Surrogate-model predictions

With ML-estimated r2SCAN+rVV10, we obtain for the cubic TaC(100)/tetragonal TaTe4(100) interface a work of separation of 0.76 J/m².

Calculations on the cubic BP(110)/cubic Mg2Si(110) interface with ML-estimated r2SCAN+rVV10 yield a work of separation of 1.62 J/m².

With ML-estimated r2SCAN+rVV10, we obtain for a K(110) coating on BeAl2O4(100) (remark: this method failed a lab check: a work of adhesion's change between two substrates) a work of separation of 1.03 J/m².

With ML-estimated r2SCAN+rVV10, we obtain for the cubic ScRh3(100)/cubic NdZn(100) interface a work of separation of 4.06 J/m².

Calculations on the tetragonal Nb4N5(100)/tetragonal Mo2B(101) interface with ML-estimated r2SCAN+rVV10 yield a work of separation of 3.22 J/m².

With ML-estimated r2SCAN+rVV10, we obtain for Ibam V6Si5(010) on Pm-3m YMg(100) a work of separation of 3.11 J/m².

With ML-estimated r2SCAN+rVV10, we obtain for the rhombohedral Tl2O(0001)/tetragonal Ba3In2O6(001) interface a work of separation of 0.42 J/m².

With ML-estimated r2SCAN+rVV10, we obtain for Cmcm HfGe2(010) on Fm-3m RbBr(100) (remark: this method failed a lab check: work of separation) a work of separation of 0.32 J/m².